Approximate values from a learned model for possibly hypothetical materials (not first-principles results).

Ag2ZnFeCl7 (Imma); ML-r2SCAN+U; single-crystal elastic constant C44 11.7 GPa
Bi3AsS3 (P21/m); ML-r2SCAN+rVV10; single-crystal elastic constant C44 16.8 GPa
hexagonal As4LaRh6 (P-6m2); ML-DFT (r2SCAN); single-crystal elastic constant C44 61.1 GPa
rhombohedral Cu3La5Mg10Nd3 (R3m); ML-DFT (r2SCAN); single-crystal elastic constant C44 18.5 GPa
hexagonal Co2Ga2Ta3Ti (P6_3/m); ML-DFT (r2SCAN); single-crystal elastic constant C44 99.1 GPa
monoclinic Au10Mg3Ni5Sr2 (C2/m); ML-DFT (r2SCAN); single-crystal elastic constant C44 40.2 GPa
Rh4CuZnGa2 (P4/mmm); ML-DFT (r2SCAN); single-crystal elastic constant C44 117.2 GPa
rhombohedral Cl8Cs6Mg (R-3); ML-r2SCAN+rVV10; single-crystal elastic constant C44 8.3 GPa
tetragonal Ir2P3S4 (I-4m2); ML-DFT (r2SCAN); single-crystal elastic constant C44 47.9 GPa
trigonal Bi2Mg2Sc (P-3m1); ML-r2SCAN+rVV10; single-crystal elastic constant C44 24.6 GPa
cubic Al2CuNTi3 (Fd-3m); ML-DFT (r2SCAN); single-crystal elastic constant C44 125.9 GPa
rhombohedral BBa2Pd6Sb (R-3m); ML-DFT (r2SCAN); single-crystal elastic constant C44 25.5 GPa
orthorhombic Ti8C4H (Ima2); ML-DFT (r2SCAN); single-crystal elastic constant C44 79.8 GPa
rhombohedral CrMn3Sc2 (R-3m); ML-DFT (r2SCAN); single-crystal elastic constant C44 54.8 GPa
Y3Zr3Mn4Al12 (P-4m2); ML-DFT (r2SCAN); single-crystal elastic constant C44 80.8 GPa
monoclinic GaNbS4 (C2/m); ML-r2SCAN+rVV10; single-crystal elastic constant C44 31.2 GPa
chalcopyrite silver gallium telluride; ML-r2SCAN+rVV10; single-crystal elastic constant C44 23.8 GPa
tetragonal Cu2MnSbTe4 (I-42m); ML-r2SCAN+rVV10; single-crystal elastic constant C44 11.6 GPa
hexagonal Al3Co3MnNi9 (P6_3/mmc); ML-DFT (r2SCAN); single-crystal elastic constant C44 80.5 GPa
YTi2AlC (P4/mmm); ML-DFT (r2SCAN); single-crystal elastic constant C44 77.3 GPa
NiPt2 (I4/mmm); ML-DFT (r2SCAN); single-crystal elastic constant C44 114.1 GPa
hexagonal BaZn5 (P6/mmm); ML-DFT (r2SCAN); single-crystal elastic constant C44 32.9 GPa
MgSc5BeCo2Ir7 (F-43m); ML-DFT (r2SCAN); single-crystal elastic constant C44 84.7 GPa
Y2ScMo3I3O12 (P-31m); ML-DFT (r2SCAN); single-crystal elastic constant C44 15.5 GPa
orthorhombic Ge2Sb2TiY (Cmmm); ML-DFT (r2SCAN); single-crystal elastic constant C44 52.8 GPa
rhombohedral CrO12Pr6 (R-3); ML-DFT (r2SCAN); single-crystal elastic constant C44 53.5 GPa
tetragonal CaMn2Nb2O5Sr3 (I-4m2); ML-DFT (r2SCAN); single-crystal elastic constant C44 48.6 GPa
YGeMg (I4mm); ML-DFT (r2SCAN); single-crystal elastic constant C44 46.0 GPa
cubic Bi2(CO3)3 (bismuth(III) carbonate) (Pm-3); ML-DFT (r2SCAN); single-crystal elastic constant C44 15.0 GPa
tetragonal Ca4CuIn3 (P4/mmm); ML-DFT (r2SCAN); single-crystal elastic constant C44 35.1 GPa
triclinic B5K3O10Zn (P-1); ML-DFT (r2SCAN); single-crystal elastic constant C44 17.4 GPa
Mn2CrGeS6 (R3); ML-DFT (r2SCAN); single-crystal elastic constant C44 42.6 GPa